Surrogate-model predictions

{"formula": "ordered crystalline indium gallium zinc oxide", "sg": "No. 10", "case": "interstitial vanadium diffusion, 2+ charge state", "xc": "ML-estimated r2SCAN meta-GGA", "migration barrier [eV]": 1.14}
{"formula": "α-quartz SiO2", "sg": "P3221", "case": "Ca on Si's site next to Ga on Si's site", "xc": "ML-HSE06 hybrid DFT", "association energy (Ca(Si)• + Ga(Si)× -> (Ca(Si)-Ga(Si))•, positive = bound) [eV]": 1.74}
{"formula": "diamond-cubic Ge", "sg": "Fd-3m", "case": "I on Ge's site next to Sn on Ge's site", "xc": "surrogate HSE06 hybrid DFT", "association energy (I(Ge)•• + Sn(Ge)× -> (I(Ge)-Sn(Ge))••, positive = bound) [eV]": 0.18}
{"formula": "rutile titanium(IV) oxide", "case": "Na-on-Ti substitution paired with a Sc-on-Ti substitution", "xc": "ML-HSE06 hybrid DFT", "association energy (Na(Ti)′′′ + Sc(Ti)′ -> (Na(Ti)-Sc(Ti))′′′′, positive = bound) [eV]": -0.28}
{"formula": "monoclinic zirconium(IV) oxide", "sg": "No. 14", "case": "Coᵢ migration, 2+ charge state", "xc": "estimated r2SCAN meta-GGA", "migration barrier [eV]": 3.16}
{"formula": "2H-WSe2", "sg": "P63/mmc", "case": "S on Se's site next to Ti on W's site", "xc": "ML-estimated HSE06 hybrid DFT", "remark": "shallow levels aren't counted", "trap level E_t − E_v (1-/2-) [eV]": 0.73}
{"formula": "gallium monophosphide", "case": "F-on-P substitution paired with a Si-on-Ga substitution", "xc": "estimated HSE06 hybrid DFT", "association energy (F(P)•• + Si(Ga)• -> (F(P)-Si(Ga))•••, positive = bound) [eV]": -0.52}
{"formula": "wurtzite AlN", "sg": "P63mc", "case": "Fe on Al's site next to Fe on Al's site", "xc": "ML-predicted HSE06 hybrid DFT", "remark": "shallow levels aren't counted", "trap level E_t − E_v (1-/2-) [eV]": 3.99}
{"formula": "rutile tin(IV) oxide", "sg": "No. 136", "case": "Moᵢ migration, 4+ charge state", "xc": "surrogate r2SCAN meta-GGA", "migration barrier [eV]": 1.44}
{"formula": "α-Al2O3", "sg": "R-3c", "case": "Na on Al's site next to Y on Al's site", "xc": "ML-HSE06 hybrid DFT", "association energy (Na(Al)× + Y(Al)× -> (Na(Al)-Y(Al))×, positive = bound) [eV]": 0.53}
{"formula": "4H-carborundum", "sg": "No. 186", "case": "As-on-C substitution paired with a S-on-C substitution", "xc": "ML-HSE06 hybrid DFT", "remark": "shallow levels aren't counted", "trap depth E_c − E_t (3+/2+) [eV]": 0.99}
{"formula": "zinc monoxide", "case": "Be-on-Zn substitution paired with a Cu-on-Zn substitution", "xc": "surrogate HSE06 hybrid DFT", "association energy (Be(Zn)× + Cu(Zn)× -> (Be(Zn)-Cu(Zn))×, positive = bound) [eV]": 0.12}
{"formula": "monoclinic hafnium(IV) oxide", "case": "F-on-O substitution paired with a La-on-Hf substitution", "xc": "ML-estimated HSE06 hybrid DFT", "remark": "shallow levels aren't counted", "trap level E_t − E_v (0/2-) [eV]": 5.6}
{"formula": "ordered Hf₀.₅Zr₀.₅O₂", "sg": "No. 7", "case": "La-on-Zr substitution paired with the O self-interstitial, an ordered alloy", "xc": "ML-predicted HSE06 hybrid DFT", "association energy (La(Zr)′ + Oᵢ′′ -> (La(Zr)-Oᵢ)′′′, positive = bound) [eV]": 0.35}
{"formula": "diamond cubic Si", "sg": "Fd-3m", "case": "B on Si's site next to Pd on Si's site", "xc": "surrogate HSE06 hybrid DFT", "remark": "shallow levels aren't counted", "trap level E_t − E_v (1+/0) [eV]": 0.31}
{"formula": "cubic BAs", "sg": "F-43m", "case": "Na on B's site next to Y on B's site", "xc": "ML-predicted HSE06 hybrid DFT", "remark": "shallow levels aren't counted", "trap level E_t − E_v (1-/2-) [eV]": 1.17}
{"formula": "zinc-blende SiGe", "sg": "F-43m", "case": "Zr on Si's site next to interstitial F, an ordered alloy", "xc": "ML-estimated HSE06 hybrid DFT", "association energy (Zr(Si)× + Fᵢ• -> (Zr(Si)-Fᵢ)•, positive = bound) [eV]": 0.48}
{"formula": "β-trisilicon tetranitride", "case": "C-on-Si substitution paired with a Ca-on-Si substitution", "xc": "surrogate HSE06 hybrid DFT", "remark": "shallow levels aren't counted", "trap level E_t − E_v (0/1-) [eV]": 1.48}
{"formula": "gallium monoarsenide", "case": "Ti-on-Ga substitution paired with O at an interstitial site", "xc": "ML-HSE06 hybrid DFT", "remark": "shallow levels aren't counted", "trap level E_t − E_v (1+/0) [eV]": 0.75}
{"formula": "C", "sg": "Fd-3m", "case": "interstitial C next to interstitial Mn", "xc": "ML-HSE06 hybrid DFT", "remark": "shallow levels aren't counted", "trap level E_t − E_v (0/1-) [eV]": 4.21}
{"formula": "c-boron nitride", "case": "C-on-N substitution paired with Co at an interstitial site", "xc": "estimated HSE06 hybrid DFT", "association energy (neutral defects, positive = bound) [eV]": 5.3}
{"formula": "gallium mononitride", "case": "migration of the Li(Ga)–Va(Ga) pair, 5- charge state", "xc": "ML-HSE06 hybrid DFT", "migration barrier [eV]": 2.02}
{"formula": "zinc monoselenide", "case": "Asᵢ migration, 1- charge state", "xc": "ML-estimated r2SCAN meta-GGA", "migration barrier [eV]": 0.69}
{"formula": "C-type yttrium sesquioxide", "case": "Te-on-O substitution paired with Mn at an interstitial site", "xc": "surrogate HSE06 hybrid DFT", "remark": "shallow levels aren't counted", "trap level E_t − E_v (3+/2+) [eV]": 1.68}